Machine-learning estimates, not calculations

crystal; method; remark; work of separation [J/m²]
Pmmn Cu3Al(100) on Pm-3m BaNbO3(111); ML-r2SCAN+rVV10; -; 2.6
tetragonal zirconia-type ZrO2(101) covered by Sr(111); ML-r2SCAN+rVV10; this method failed a lab check: a work of adhesion's change between two substrates; 0.9